Surrogate-model predictions

| crystal | method | remark | interfacial work of separation [J/m²] |
|---|---|---|---|
| rhombohedral CaMgC2O6 (21-34)/tetragonal CsN3 (110) | surrogate r2SCAN+rVV10 | - | 0.19 |
| tetragonal InGaSb2 (100) [zincblende (110)]/tetragonal AgGaSe2 (101) | surrogate r2SCAN+rVV10 | - | 0.62 |
| cubic CoSi2 (110)/cubic NaBr (110) | surrogate r2SCAN+rVV10 | this method failed a lab check: work of separation | 0.46 |
| Pm-3m HoTl(110) on Fm-3m GeTe(110) | surrogate r2SCAN+rVV10 | this method failed a lab check: work of separation | 1.44 |